Estimates, from a fitted model

The room-temperature ML-estimated volume per atom of CsCd3HgBr6Cl3 is 30.8 Å³.
The room-temperature ML-estimated Debye θ of Eu5La3 (P6_3/mcm) is 120 kelvin.
The room-temperature ML-estimated lattice constant a of Ni0.69Cu0.31 (Fm-3m) is 3.22 Å.
The room-temperature ML-estimated bulk modulus of Rb2Tb4O7 is 94 GPa.